| Compound | Symmetry | Theory | Formation energy from the elements [eV atom⁻¹] |
|---|---|---|---|
| YNi2Ge | R-3m, #166 | ML-r²SCAN | -0.6 |
| Y2Rh3Ga | R-3m, #166 | ML-r²SCAN | -0.9 |
| Gd6SiSb2 | P63/mmc, #194 | ML-r²SCAN | -0.9 |
| ErCrMg5 | P4/mmm, #123 | ML-r²SCAN | 0.0 |